Surrogate-model predictions

Calculations on the H interstitial paired with the Ni interstitial in 4H-SiC with ML-HSE06 (remark: shallow levels aren't counted) yield a trap depth E_c − E_t (+2/+1) of 3.11 eV.
Calculations on Fe on Hf's site next to Mg on Hf's site in monoclinic HfO2 [P21/c] with ML-estimated HSE06 yield a binding energy of the complex for (Fe(Hf)-Mg(Hf))^{+1} from Fe(Hf)^{+1} + Mg(Hf)^{0} (positive means attraction) of 0.54 eV.